# ML estimates (not calculations)

ML-r²SCAN run on BeCu2GeSe4 [No. 121] finished: static dielectric constant = 12.4
ML-r2SCAN+U run on perovskite yttrium chromite, Cr_Y–Y_Cr double antisite, charge: 0 finished: ΔE for site exchange of a nearby atom pair = 3.79 eV
ML-r²SCAN run on gallium [No. 225], Cr at infinite dilution finished: solution energy relative to the elemental solute = 0.07 eV
ML-r2SCAN+rVV10 run on amorphous Mg93In7 oxide (remark: a learned potential made the glass) finished: ΔE_form = -2.70 eV per atom
ML-HSE06 with spin–orbit coupling run on In0.5Ga0.5As0.8125P0.1875–Hg0.1875Zn0.8125Se0.875Te0.125 heterointerface, coherently strained to (001)-oriented InP (remark: this method failed a lab check) finished: band offset VBM(first layer) − VBM(second layer) = 0.42 eV
ML-r²SCAN run on Ga4BaO7 [Pmn21] finished: ΔE_f = -2.26 eV per atom
ML-r2SCAN with HSE06's shift run on amorphous Bi0.66W0.19Ta0.15Ox (remark: a learned potential made the glass; this method failed a lab check) finished: estimated E_Tauc = 3.59 eV
ML-r2SCAN+rVV10 run on monolayer WSi2N4 on Rh(110) finished: work of adhesion W_adh for rigid separation = 0.83 J/m2